ML-r²SCAN gives Hf2Ni2Sb (space group P4/mbm, tetragonal) an ε2^inter(0.5 eV) of 41.
ML-r2SCAN with HSE06 band edges gives an Ag/β-Ga2O3 (100) Schottky contact (remark: this method failed a lab check) a φBp of 3.6 eV.
ML-r2SCAN+rVV10 and r2SCAN predicts that AgMg2InTe4 (space group I-42m, tetragonal) has a highest shear-mode piezoelectric charge coefficient of 6 pC/N.
ML-r2SCAN + SOC gives C13H12AlCl3Bi2 (space group P-1, triclinic) a r2SCAN band gap with spin-orbit coupling of 2.8 eV.